Throughout this document, values are a machine-learned model's estimates of what the named functional would produce, not calculations or measurements. Some random noise has been added.

ML-r2SCAN | an extra C atom between lattice sites at an interface site in the YIn (relaxed from COD 1539397)/Ge(110) stack (remark: an idealized interface) | best-site segregation energy (interface minus semiconductor interior) | about -2.50 eV
The entry for B on a host lattice site placed at the Cr (bcc)-on-SiGe(110) interface (remark: an idealized interface) records the ML-r2SCAN segregation energy as -0.9 eV.
For the W interstitial at the interface that Ge(111) forms with Cr3Ge (remark: an idealized interface), the ML-r2SCAN solute segregation energy (energy with the dopant at its preferred interface site less that with it in the semiconductor) is about -3.59 eV.
In this work, the segregation energy (energy change on moving the dopant from inside the semiconductor to its most stable interface site) for one B atom in an interstitial position at an interface site in the ErBi/Si(111) stack (remark: an idealized interface) at the ML-r2SCAN level is -2.56 eV.
For the interfacial dopant segregation energy for a single Hf interstitial at the Ge(111) face beneath a layer of TiAl3 (remark: an idealized interface), the ML-r2SCAN value is -2.44 eV.
In this work, the best-site segregation energy (interface minus semiconductor interior) for the H_i defect at the buried interface of amorphous Al2O3-covered Si(001) (remark: an idealized interface; a learned potential made the glass) at the ML-r2SCAN level is -0.89 eV.
For an interface between La3Sn7 and SiGe(001) containing S at an interstitial site (remark: an idealized interface), we find the ML-r2SCAN minimum segregation energy (interface minus semiconductor interior, at the most favourable site) to be -4.6 eV.
In the case of an interface between NbGe2 (CrSi2 type) and Ge(110) containing the As-on-Ge substitution (remark: an idealized interface), the bulk-to-interface transfer energy (dopant energy at the best interface site minus that in the semiconductor) from ML-r2SCAN is -1.03 eV.
According to ML-r2SCAN, the segregation energy per dopant atom for the Ga-on-Si substitution sitting between the Ca (fcc) film and the SiGe(110) surface (remark: an idealized interface) equals -0.3 eV.
Based on ML-r2SCAN, the segregation energy (minimum dopant energy over interface sites minus its energy within the semiconductor) for interstitial H at the interface of Sc3Si5 on Si(001) (remark: an idealized interface) is estimated at -1.42 eV.
Method: ML-r2SCAN; property: best-site segregation energy; structure: one Ga atom in place of a host Ge atom at an interface site in the ZrSi2 (C49)/Ge(110) stack (remark: an idealized interface); value: about -0.06 eV.
We consider one N atom in an interstitial position in the interfacial region of ZrH (relaxed from COD 1540981)/Si(110) (remark: an idealized interface), for which the ML-r2SCAN interface segregation energy (lowest-energy interface site minus semiconductor bulk site) is about -3.3 eV.
